Estimated by a model fitted to DFT

Q: What does ML-r2SCAN+rVV10 give for the Cu$_2$HgSiSe$_4$(010) (Pmn2$_1$)/CaF$_2$(111) (Fm$\bar{3}$m) interface?
A: The W$_{sep}$ is 0.3 J m-2.

Task: estimate the ML-r2SCAN+rVV10 result for P-421c Pd4Se(100) on Pnma Ir2Si(010).
Answer: W$_{sep}$ 3.8 J m-2

Task: estimate the ML-r2SCAN+rVV10 result for the ThRh$_3$(111) (Pm$\bar{3}$m)/TiAl(101) (P4/mmm) interface.
Answer: W$_{sep}$ 4.4 J m-2

Task: estimate the ML-r2SCAN+rVV10 result for the interface between Be(0001) and MoSi$_2$(001) (molybdenum disilicide type) (remark: this method has passed no lab check, and failed one on pairs that react).
Answer: W$_{sep}$ 2.4 J m-2

Task: estimate the ML-r2SCAN+rVV10 result for the SrPd$_5$(0001) (P6/mmm)/Ni$_5$Ge$_3$(100) (C2) interface.
Answer: W$_{sep}$ 3.4 J m-2

Q: What does ML-r2SCAN+rVV10 give for Pnma GeS(001) on R-3m KBiS2(11-20)?
A: The W$_{sep}$ is 0.3 J m-2.

Q: What does ML-r2SCAN+rVV10 give for P63/mmc V2AlC(0001) on R3m InSe(0001) (remark: this method failed a lab check: work of separation)?
A: The W$_{sep}$ is 2 J m-2.

Task: estimate the ML-r2SCAN+rVV10 result for the LaZn$_5$(10$\bar{1}$0) (P6/mmm)/CdTe(110) (F$\bar{4}$3m) interface (remark: this method failed a lab check: work of separation).
Answer: W$_{sep}$ 1.3 J m-2